Estimates from a network trained on simulations for real and hypothetical materials (not calculations):

cubic Cr9S8 in Fm-3m was studied in ML-r²SCAN, where its B/G equals 2.30. monoclinic La6Zn2Rh in C2/m was studied in ML-r²SCAN, where its B/G equals 2.69. Within ML-r²SCAN, tetragonal Sc9Zn4Ir16O3 in P4/m is found to have a B/G of 2.25. Within ML-r²SCAN, CuMgF6 in P-31c is found to have a B/G of 1.50. hexagonal BaIr2Al9 in P6/mmm was studied in ML-r²SCAN, where its B/G equals 1.46. orthorhombic Sc5Ba2Ga5 in Immm was studied in ML-r²SCAN, where its B/G equals 1.64. Within ML-r²SCAN, hexagonal SrGaSi in P-6m2 is found to have a B/G of 1.264. Within ML-r²SCAN+U, orthorhombic Ni6FeO7 in Fmm2 is found to have a B/G of 2.35. Within ML-r²SCAN, tetragonal La5ScAl4 in P4/mmm is found to have a B/G of 1.68. monoclinic KS3O6(PO4)2 in P21/m was studied in ML-r²SCAN+U, where its B/G equals 1.95. PPdO4 in I41/amd was studied in ML-r²SCAN+U, where its B/G equals 2.31. Within ML-r²SCAN, trigonal sodium lithium sulfate in P31c is found to have a B/G of 1.94.